{"compound": "α-CaF2(110) deposited on cubic LaPd3(110)", "method": "ML-r2SCAN+rVV10", "remark": "this method failed a lab check", "ideal work of separation [J/m^2]": 1.24}
{"compound": "tetragonal AgInSe2(101) deposited on cubic Y2O3(110)", "method": "ML-r2SCAN+rVV10", "remark": "this method failed a lab check", "ideal work of separation [J/m^2]": 0.80}
{"compound": "tetragonal Cu2HgSiTe4(103) deposited on cubic Si(100)", "method": "ML-r2SCAN+rVV10", "remark": "this method failed a lab check", "ideal work of separation [J/m^2]": 1.39}
{"compound": "orthorhombic perovskite BaTiO3(100) deposited on kesterite-type Cu2ZnSnS4(100)", "method": "ML-r2SCAN+rVV10", "remark": "this method failed a lab check", "ideal work of separation [J/m^2]": 0.43}
{"compound": "cubic PrH2(111) deposited on body-centered cubic W(110)", "method": "ML-r2SCAN+rVV10", "remark": "this method failed a lab check", "ideal work of separation [J/m^2]": 2.56}
{"compound": "cubic Mo3Ge(110) deposited on tetragonal Ba2TiSi2O8(100)", "method": "ML-r2SCAN+rVV10", "remark": "this method failed a lab check", "ideal work of separation [J/m^2]": 1.56}
{"compound": "antiferroelectric PbZrO3(001) deposited on cubic ZrO2(110)", "method": "ML-r2SCAN+rVV10", "remark": "this method failed a lab check", "ideal work of separation [J/m^2]": 2.20}
{"compound": "Fm-3m Ag(111) on P-43m Cu3TaS4(100)", "method": "ML-r2SCAN+rVV10", "remark": "this method failed a lab check", "ideal work of separation [J/m^2]": 0.88}
{"compound": "hexagonal YB2(11-20) deposited on B2 NdZn(100)", "method": "ML-r2SCAN+rVV10", "remark": "this method failed a lab check", "ideal work of separation [J/m^2]": 2.66}
{"compound": "cubic perovskite KMgH3(100) deposited on face-centered cubic Pt(111)", "method": "ML-r2SCAN+rVV10", "remark": "this method failed a lab check", "ideal work of separation [J/m^2]": 1.85}
{"compound": "orthorhombic perovskite GdGaO3(100) deposited on hexagonal Nb2GaC(0001)", "method": "ML-r2SCAN+rVV10", "remark": "this method failed a lab check", "ideal work of separation [J/m^2]": 3.06}
{"compound": "hexagonal V2AlC(0001) deposited on cubic SnTe(100)", "method": "ML-r2SCAN+rVV10", "remark": "this method failed a lab check", "ideal work of separation [J/m^2]": 2.82}